Pd(111) on Ni2Si(210) (Co2Si structure); ML-r²SCAN+rVV10 (remark: this method failed a lab check); equilibrium contact angle 4 degrees